Machine-learning estimates, not calculations

ZrRu(100)/Pt2Si(100) junction by ML-r2SCAN+rVV10 => separation work 4.2 J/m^2
CuAu3(110)/NaCl(110) junction by ML-r2SCAN+rVV10 (remark: this method failed a lab check: work of separation) => separation work 0.7 J/m^2
CuAu(101)/ZnTiO3(0001) interface by ML-r2SCAN+rVV10 (remark: this method failed a lab check: a work of adhesion's change between two substrates) => ideal work of separation (W_sep) 1 J/m^2
NiS(11-20)/Nb3Se4(10-10) junction by ML-r2SCAN+rVV10 => separation work 1.4 J/m^2
cubic GeTe(100)/BaCu2O2(001) junction by ML-r2SCAN+rVV10 => separation work 0.9 J/m^2
Fm-3m GdSb(100) on I-42m Ag2BaGeS4(001) by ML-r2SCAN+rVV10 (remark: this method failed a lab check: work of separation) => separation work 0.9 J/m^2
Fm-3m CsF(100) on R-3m KNdS2(10-11) by ML-r2SCAN+rVV10 => separation work 0.4 J/m^2
V2C(010)/NbGe2(10-10) junction by ML-r2SCAN+rVV10 => separation work 3.9 J/m^2
Fd-3m SrPd2(111) on P6/mmm LaGa2(0001) by ML-r2SCAN+rVV10 => separation work 2 J/m^2
TbTe(100)/CoSn(10-10) junction by ML-r2SCAN+rVV10 => separation work 1.7 J/m^2
CaP(10-10)/AlP(110) junction by ML-r2SCAN+rVV10 => separation work 1.2 J/m^2
ZrSiS(001)/NbIr3(110) junction by ML-r2SCAN+rVV10 => separation work 2.4 J/m^2
Cu(100)/Ni2Ge(101) junction by ML-r2SCAN+rVV10 => separation work 3 J/m^2
Cu2SnS3(010)/ZnAs(010) junction by ML-r2SCAN+rVV10 => separation work 1 J/m^2
ZrRu(100)/Ir(111) junction by ML-r2SCAN+rVV10 => separation work 5.4 J/m^2
LaPt2(111)/ScPd3(100) junction by ML-r2SCAN+rVV10 => separation work 3.1 J/m^2
Bi2Te2S(0001)/YNbO4(010) junction by ML-r2SCAN+rVV10 => separation work 0.3 J/m^2
Al(110)/SrF2(111) junction by ML-r2SCAN+rVV10 (remark: this method failed a lab check: work of separation) => separation work 0.4 J/m^2
Cu2SiS3(010)/cubic CdS(110) junction by ML-r2SCAN+rVV10 => separation work 0.5 J/m^2
Ag(111)/C54-type TiSi2(010) interface by ML-r2SCAN+rVV10 (remark: this method has passed no lab check, and failed one on pairs that react) => ideal work of separation (W_sep) 2.1 J/m^2
TmNiSb(100)/Cu2ZnGeTe4(001) junction by ML-r2SCAN+rVV10 => separation work 1.9 J/m^2
Ti3SiC2(0001)/Li2S(111) junction by ML-r2SCAN+rVV10 (remark: this method failed a lab check: work of separation) => separation work 1 J/m^2
P42/mnm TaO2(100) on R-3m RbTbSe2(10-14) by ML-r2SCAN+rVV10 (remark: this method failed a lab check: work of separation) => separation work 0.6 J/m^2
Ba2MgWO6(100)/ZrCl2(0001) junction by ML-r2SCAN+rVV10 => separation work 0.3 J/m^2